{"formula": "Zr-Pt-Zn compound ZrPt4Zn", "sg": "F-43m", "xc": "ML-r2SCAN", "interband ε2 at 5 eV": 8.43}
{"formula": "Ca-Ga-Al compound CaGa3Al6", "sg": "Cmc21", "xc": "ML-r2SCAN", "interband ε2 at 5 eV": 3.27}
{"formula": "Ca5Mg5Mo3Pt5Zr2", "sg": "R-3m", "xc": "ML-r2SCAN", "interband ε2 at 5 eV": 6.46}
{"formula": "hafnium tantalum niobium germanide (HfTaNb6Ge3)", "sg": "P21", "xc": "ML-r2SCAN", "interband ε2 at 5 eV": 11.6}